## Os(0001) on top of N-terminated TaN(0001) (tungsten carbide type)
ML-r2SCAN+rVV10 results
remark: this method failed a lab check
work of separation W_sep: 3.75 J/m2

## tetragonal SrCa4Mg [P4/mmm]
ML-r2SCAN, quasi-harmonic to first order results
mean linear thermal expansion coefficient at 300 K from r2SCAN: 19.5 ×10⁻⁶ K⁻¹

## C4H16Cd2O15S [C2/c], Rh on S's site, in the growth that favours it most
ML-r2SCAN with HSE06 band edges results
remark: further charges may be stable
midgap formation energy: 3.15 eV

## amorphous Si41Al22Y20La17 oxide
ML-r2SCAN+rVV10 results
remark: a learned potential made the glass
density (d): 3.94 g/cm³

## Cs8Mg3Zn9Te4Se12 [Pc]
ML-r2SCAN+rVV10 results
formation energy per atom: -1.13 eV per atom

## orthorhombic Ba2Li2TiWS6 [Cmcm]
ML-HSE06 results
estimated E_gap: 0.70 eV

## Fm-3m RbI(100) deposited on P63/mmc CuAlO2(10-10)
ML-r2SCAN+rVV10 results
remark: this method failed a lab check
work of separation W_sep: 0.33 J/m2

## CoSi2(110)/monolayer α-In2Se3 (octahedral In down)
ML-r2SCAN+rVV10 results
unrelaxed separation energy per unit area: 2.01 J/m2

## monoclinic Ba2Sr6LaNd3Ru4O24 [C2]
ML-r2SCAN and HSE06 results
high-frequency relative permittivity: 4.74

## trigonal Ca3In2Te4 [P-3m1]
ML-r2SCAN results
CBM effective mass: 0.44 mₑ

## trigonal MnAlReO7 [P-3]
ML-r2SCAN+U and HSE06 results
high-frequency relative permittivity: 4.10

## trigonal CdZn4S5 [P3m1], point defect V_Cd
ML-r2SCAN with HSE06 band edges results
remark: further charges may be stable
transition level ε(0/−1) measured from the VBM: 0.75 eV

## MgO, point defect Ga_i
an ML model of the study of a defect (r2SCAN, against HSE06's band edges) results
remark: further charges may be stable
defect formation energy for a midgap Fermi level, minimized over the allowed atomic chemical potentials: 7.19 eV

## monoclinic Zn3SrCa2Te6(100) surface [C2/m], from the bulk band edges
ML-r2SCAN+rVV10 results
valence band maximum below the vacuum level: 5.11 eV

## monoclinic Sb2Pd6Pt [C2/m]
ML-HSE06 results
estimated E_gap: 0.00 eV

## trigonal CsNa2NbO4 [P-3m1]
ML-r2SCAN results
effective mass (holes): 6.1 mₑ